solid solution of gallium in cobalt at a temperature of 500 K; ML-r²SCAN; free energy of segregation to grain boundaries: -0.20 eV
amorphous 32.2P2O5–60.1TiO2–7.7La2O3 (mol%); ML-r2SCAN+rVV10 (remark: a learned potential made the glass); density: 3.51 g/cm³
Ni3Sn4–6H-SiC(000-1) interface; ML-r²SCAN; interface energy: 1.60 J/m²
orthorhombic AuZnKSe2 (space group Cmme); ML-HSE06; predicted band gap: 2.38 eV
Ibam Ba2ZnAs2(010) on P63/mmc MoTe2(0001); ML-r2SCAN+rVV10 with HSE06 band edges; valence offset (film less substrate): 0.84 eV
amorphous 65.3In2O3–14.9SiO2–11.6GeO2–8.3HfO2 (mol%); ML-r2SCAN+rVV10 (remark: a learned potential made the glass); Young's modulus: 104 GPa
Mg4In6Te5Se6 (space group Pnma); ML-r2SCAN and r2SCAN+rVV10; electronic permittivity: 7.34
amorphous 49TiO2–19SrO–19MgO–13HfO2 (mol%); ML-r2SCAN+rVV10 (remark: a learned potential made the glass); Young's modulus: 105 GPa
CaHBr bilayer; ML-r2SCAN+rVV10 (remark: this method failed a lab check); work of separation: 0.278 J/m²
(0 0 1) monoclinic W2SnCs2TeO12 surface (space group C2/m); ML-r²SCAN; surface energy: 0.76 J/m2
La2YbTe4Mo2O18 (space group P21); ML-r2SCAN+U, with HSE06's ε∞; static permittivity: 16.3
trigonal SiO2(10-10)/rhombohedral BaTiO3(11-20) heterojunction; ML-r2SCAN+rVV10 with HSE06 band edges; valence offset (film less substrate): -1.43 eV
Bi2Te3 monolayer supported on HfSiS; ML-r2SCAN+rVV10 with HSE06 band edges (remark: this method failed a lab check); electron barrier: -0.31 eV
SrY2Si3O10 (space group P-1), Al on Si's site; ML-r2SCAN with HSE06 band edges (remark: further charges may be stable); transition level above valence band (0/-1): 1.47 eV
(2 0 -1) monoclinic Ga3AsS3 surface (space group Cm); ML-r²SCAN; surface energy: 0.56 J/m2
tetragonal AlTaIr2 (space group I4/mmm); ML-r²SCAN; phonon-limited resistivity at 300 K: 21.9 μΩ cm
YPO4(100)/Sr2NF(0001) [R-3m] heterojunction; ML-r2SCAN+rVV10 with HSE06 band edges; valence offset (film less substrate): -4.45 eV
Hf4Mn4NbC5N3 (space group I4/m); ML-r2SCAN, quasi-harmonic to first order; mean linear thermal expansion at 300 K by r2SCAN: 7.0 10⁻⁶/K
orthorhombic Zn2FeU (space group Cmcm); ML-r²SCAN; shear modulus: 41.8 GPa
Ag2O(110) on top of Si2CN4(100), lattice match 2; ML-r2SCAN+rVV10 (remark: this method failed a lab check); work of separation: 1.58 J/m²
monoclinic Bi2Al3Na5S4O6 (space group C2/c); ML-HSE06; electronic permittivity: 4.01
V2BiRu2O4 (space group Immm); ML-r²SCAN; shear modulus: 72 GPa
(2 2 1) cubic Ni3Mo surface (space group Pm-3m); ML-RPBE; work function: 4.59 eV
amorphous 64.6ZnO–24.2In2O3–11.2SnO2 (mol%); ML-r²SCAN (remark: a learned potential made the glass); static dielectric constant: 14.7